| compound | method | remark | result |
|---|---|---|---|
| germanium-antimony-tellurium-selenium glass (36 at.% Ge, 18 at.% Sb, 40 at.% Te and 6 at.% Se) | ML-DFT-HSE06 | a learned potential made the glass | estimated bandgap without tail states 1.24 eV |
| Si-Mg-La-O glass (cation ratio Si:Mg:La = 36:32:32) | an ML model of a learned potential | - | specific mass 4.18 g/cm3 |